ML estimates for materials that may not exist:

CaAgAs₃Se₃S₄ in #4; ML-HSE06; estimated band gap: 1.92 eV
TlAgTcCl₆ in #149; ML-r2SCAN+rVV10; estimated band gap: 1.33 eV
RbNa3Lu4Zr2O12 in C2/m; ML-HSE06; estimated band gap: 5.49 eV
CPF₇(211) slab in #31; ML-r2SCAN+rVV10; surface energy per unit area: 0.09 J/m^2
Hg₀.₃₇₅Zn₀.₆₂₅S₀.₆₂₅Se₀.₃₇₅–In₀.₅₆₂₅Ga₀.₄₃₇₅P heterointerface, coherently strained to (001)-oriented In₀.₅Ga₀.₅As; ML-HSE06+SOC (remark: this method failed a lab check); electron barrier from the first layer into the second layer: 0.50 eV
CsPOS₂(010) slab in #52; ML-r2SCAN; surface energy per unit area: 0.12 J/m^2
silver(110) on boron suboxide (10-11); ML-r2SCAN+rVV10 with HSE06 band edges (remark: this method failed a lab check); n-type Schottky barrier height: 1.65 eV
ScIn3O3 in Cm, (20-1) surface; ML-r2SCAN; surface energy per unit area: 0.41 J/m^2
lithium hydroxide (001) grown on bismuth oxychloride (001), fit 2; ML-r2SCAN+rVV10 (remark: this method failed a lab check); W_sep: 0.16 J/m^2
Mg₂₃Sb₃N₃ in #99, neutral point defect V_N, N-rich chemical potentials; ML-PBEsol; defect formation energy: 2.53 eV
URh₂Si₂(100) slab in #139; ML-r2SCAN; surface energy per unit area: 1.85 J/m^2
Pd₂As(101) slab in #129; ML-r2SCAN; surface energy per unit area: 0.83 J/m^2